Machine-learning estimates, not calculations

{"formula": "rhombohedral Ga2O3 (0001) covered by c-BN (100)", "xc": "ML-r²SCAN+rVV10", "interface separation energy [J/m2]": 2.9}
{"formula": "trigonal ZrS2 (0001) covered by tetragonal Zr2Si (101)", "xc": "ML-r²SCAN+rVV10", "remark": "this method failed a lab check: work of separation", "interface separation energy [J/m2]": 1.64}
{"formula": "rhombohedral RbLaO2 (10-14) covered by rhombohedral NaInS2 (10-14)", "xc": "ML-r²SCAN+rVV10", "interface separation energy [J/m2]": 0.89}
{"formula": "tetragonal ZrAl3 (001) covered by hexagonal NdGa2 (10-12)", "xc": "ML-r²SCAN+rVV10", "interface separation energy [J/m2]": 2.25}
{"formula": "cubic Ca (111) covered by hexagonal Ti (0001)", "xc": "ML-r²SCAN+rVV10", "interface separation energy [J/m2]": 2.1}
{"formula": "rock-salt LiI (100) covered by tetragonal Ta2B (211)", "xc": "ML-r²SCAN+rVV10", "remark": "this method failed a lab check: work of separation", "interface separation energy [J/m2]": 0.84}
{"formula": "Fd-3m HfMo2(111) on I4/mmm MoSi2(101)", "xc": "ML-r²SCAN+rVV10", "interface separation energy [J/m2]": 4.55}
{"formula": "Pnma PtGe(011) on R-3m Ba2NF(0001)", "xc": "ML-r²SCAN+rVV10", "remark": "this method failed a lab check: work of separation", "interface separation energy [J/m2]": 0.85}